Every entry in this file is a machine-learned estimate of what the listed functional would return, not a calculated or measured result. Some random noise has been added.

According to surrogate HSE06, the neutral-state binding energy for ZnSe containing C substituting for Se and interstitial Ag as nearest neighbours equals 2.7 eV.
With exchange and correlation described by surrogate r2SCAN, the segregation energy (energy change on moving the dopant from inside the semiconductor to its most stable interface site) for the Yb/SiGe(110) interface with As on the Si sublattice (remark: an idealized interface) is -1.6 eV.
The stepwise interstitial binding energy obtained with surrogate HSE06 for an interstitial Mn atom bound to a cluster of two N substituted next to a vacancy in germanium (remark: all defects neutral) is 3.6 eV.
The surrogate r2SCAN data give the work of adhesion (energy per area to part the interface into relaxed surfaces, leaving the impurity where the energy is lower) for Bi(0001) on ruthenium diboride-type OsB2(110) with Cl impurities at 1.1e15 cm⁻² between them (remark: not checked against measurements) as 0.4 J/m².
For substitutional S on the O site in the first coordination shell of S substituting for O in Cu2O, the surrogate HSE06 binding energy (energy released when two neutral defects form a neutral pair) is -0.51 eV.
Density functional theory with surrogate HSE06 puts the pair binding energy (energy of the isolated neutral defects minus that of the neutral pair) for F substituting for Se directly beside the Na_W substitutional defect in bulk 2H-WSe2 at 2.11 eV.
For the relaxed separation energy per unit area of the TiN(001)/caesium chloride-type RuSi(110) stack with 1.2e15 Mg atoms per square centimetre between the layers (remark: this method has passed no lab check, and failed one on pairs that react), surrogate r2SCAN+rVV10 yields about 1.8 J/m2.
In the surrogate r2SCAN description of Pd2Ge on Si(111) with S at an interstitial site at the interface (remark: an idealized interface), the solute segregation energy (energy with the dopant at its preferred interface site less that with it in the semiconductor) is -0.8 eV.
With exchange and correlation described by surrogate r2SCAN, the interface segregation energy for one S atom in an interstitial position at the boundary between SiGe(110) and a film of HfIr3 (relaxed from COD 1522740) (remark: an idealized interface) is -2.7 eV.
